Neural-network predictions for real and hypothetical materials:

hafnium tungsten oxide Hf7WO16 (Immm); ML-r2SCANh; volume 11 Å³ per atom
K2LiInF6 (Fm-3m), (311) surface, from the bulk band edges; ML-HSE; electron affinity 1.2 eV
BiAgTeS3 (P2_1/m), 300 K; ML-r²SCAN; lattice thermal diffusivity 0.5 mm²/s
protactinium germanide PaGe (C2/m); ML-r²SCAN; Debye temperature of the mean phonon frequency 228 K